{"formula": "a-Si0.7Nb0.24Pb0.06O0.946N0.743", "xc": "ML-DFT-r2SCAN", "remark": "a learned potential made the glass", "static relative permittivity": 11}
{"formula": "amorphous B57Ca33Y10 oxynitride with 47% N", "xc": "ML-DFT-r2SCAN", "remark": "a learned potential made the glass", "static relative permittivity": 10}